Learned estimates of DFT results for possibly hypothetical materials (not first-principles results)

We ran ML-r2SCAN+rVV10 on Ca2BiInTe5 (space group Cmc2_1, no. 36) and found that its electron density of states mass is 0.36 m_e.
We ran ML-r2SCAN+U on Li2V3O8 (space group P-1, no. 2) and found that its electron density of states mass is 8.6 m_e.
We ran ML-DFT (r2SCAN) on TbPS (space group Pnma, no. 62) and found that its electron density of states mass is 0.47 m_e.
We ran ML-DFT (r2SCAN) on ZnBeSi2N4 (space group P2_1, no. 4) and found that its electron density of states mass is 0.46 m_e.